Machine-learning estimates, not calculations

## 4H-CSi, Cr–O defect pair (Cr_{Si}–O_{C})
estimated HSE06 results
remark: shallow levels aren't counted
transition level above valence band (+2/+1): 1.15 eV

## monoclinic HfO2 (No. 14), Be–La defect pair (Be_{Hf}–La_{Hf})
surrogate HSE06 results
remark: shallow levels aren't counted
transition level above valence band (+1/0): 0.49 eV